ML-r2SCAN gives Si-Ta-Ti-O glass (cation ratio Si:Ta:Ti = 49:39:12) (remark: a learned potential made the glass) an estimated gap with tail states of 3.61 eV.